Estimates from a network trained on simulations for possibly hypothetical materials (not simulated directly):

monoclinic SrVO3F in P21/m by ML-r²SCAN → effective hole mass 4.7 m₀